Estimates, from a fitted model

Columns: ML-estimated energy gap [eV]; ML-estimated compression modulus [gigapascals]; ML-estimated thermal conductivity k [W/(m K)]
Mg₀.₉₇Cu₀.₀₃SnAs₂ = 1.10 54 4.88
ZnSc₂O₀.₁S₃.₉ = 2.12 87 3.29
Li6 Se4 Zn1 = 3.47 39.0 3.15
FeSb₀.₂₅Mo₀.₇₅O₄ = 1.54 103 2.54
Cd1 H2 = 3.41 28.4 3.70
CoTa2S4Se2 = 0.75 49.4 5.3
InSe3 = 1.42 22.4 1.02
Ag2 F2 O6 S2 Zr1 = 3.53 37.2 0.85
O6 Pt1 Ta2 = 2.47 242 7.1
O5 Sb3 Tl1 = 2.78 27.5 1.66
Mg0.2646Si1.03Zn0.7154Cu1.93Se4 = 2.25 73 1.38
Sr₀.₃Ca₀.₇PbO₃ = 2.15 130 1.65
Al2K3Sb3 = 1.25 21.2 1.90
InCd₀.₀₃P₀.₉₇ = 1.40 68 28.2
Ge1 Rh1 S1 = 1.04 144 11.5
Pb₀.₉₉₆S₀.₉₇₆I₀.₀₀₆₄Cl₀.₀₂₁₆ = 0.57 51 1.57
F7 Na1 Ti2 = 5.14 58 2.28
NaSn2Cl5 = 3.79 18.8 0.60
Mo0.06Te0.94O2 = 3.24 49.6 1.93
KAgS = 1.87 32.6 1.07
As1 F1 O1 = 4.80 15.0 2.16
B3 Cs1 O10 P2 = 7.74 40.2 3.09
Sn₀.₁Ge₀.₉Se = 1.08 33.6 0.91
P3m1 LaCuS1.8O0.2 = 2.41 74 1.26